formula; symmetry; system; functional; remark; result
a-Ge₂₂As₃₆Te₆Se₃₆ (at.%); -; -; an ML model of a learned potential; -; mass density (ρ) 4.46 g cm⁻³
a-Zn₄₁As₁₀Se₃₆S₁₃ (at.%); -; -; ML-r²SCAN+rVV10; a learned potential made the glass; elastic modulus (E) 38.2 GPa
monolayer MoTe₂ supported on Pt(110); -; -; ML-r²SCAN+rVV10; -; energy per unit area to separate the interface into unrelaxed slabs 1.77 J/m2
TiO₂(110) [P4₂/mnm]/ZnAl₂Te₄(100) [I4̄] heterojunction; -; -; ML-r²SCAN+rVV10 with HSE06 band edges; -; valence-band offset (film minus the substrate) -2.03 eV
monoclinic CuSc₃O₅; Pm; -; ML-DD-RSH-CAM with spin-orbit coupling; -; predicted bandgap energy 4.56 eV
a-(HfO₂)₀.₅₁₆(SrO)₀.₃₈₅(La₂O₃)₀.₀₉₉; -; -; ML-r2SCAN; a learned potential made the glass; total dielectric constant (electronic + ionic) 17.3
amorphous Si42K37Na21 oxide; -; -; ML-r²SCAN with HSE06's shift; "a learned potential made the glass; this method failed a lab check"; predicted band gap energy by the Tauc method 5.04 eV
CrPt3; C2/m; (001) surface; ML-r2SCAN; -; work function Φ 5.11 eV
tetragonal ScFe₂Si₂; I4/mmm; neutral vacancy on the Si sublattice, Si-rich limit; ML-r2SCAN; -; formation energy E_f 3.01 eV
tetragonal zinc germanium diarsenide; I4̄2d; (110) facet; ML-r2SCAN; -; specific surface energy 0.70 J/m2
FeCo2Si on GaAs(001); -; -; ML-r²SCAN with HSE06 band edges; this method failed a lab check; n-type barrier height 0.60 eV
hexagonal Co₅As₃; P6₃/mcm; (0001) facet; an ML model of the study of adsorption in HSE06 (starting from r²SCAN's structures); -; DFT-HSE06 adsorption energy of atomic fluorine -0.27 eV
cubic SrMg₇O₈; Pm3̄m; -; ML-r2SCAN; without LO-TO splitting; highest Γ-point phonon frequency 622 cm⁻¹
monoclinic Sr₃(SH)₄S; C2; -; ML-r²SCAN+rVV10; -; ΔHf -1.31 eV per atom
Sr₀.₅Pb₀.₅Hf₀.₂₅Ti₀.₇₅O₃/AgTaO₃ grown on K₀.₅Ag₀.₅TaO₃(001); -; -; an ML model of a dielectric-dependent hybrid + spin-orbit coupling; this method failed a lab check; conduction-band offset (second layer minus the first layer) 0.18 eV
BaTiF₆(011̄2) [R3̄m]/KNdS₂(101̄4) [R3̄m]; -; -; ML-r²SCAN+rVV10; this method failed a lab check; interfacial work of separation 0.46 J/m2